Approximate values from a learned model for materials that may not exist (not simulated directly)

With ML-r²SCAN, we obtain for the (310) surface of Ra2Zn(PO4)2 in C2/m a γ<sub>surf</sub> of 0.47 J/m^2.
Calculations on the (301) surface plane of Pr<sub>3</sub>ThTe<sub>8</sub>As<sub>4</sub> in I4/m with ML-r²SCAN+rVV10 yield a γ<sub>surf</sub> of 0.52 J/m^2.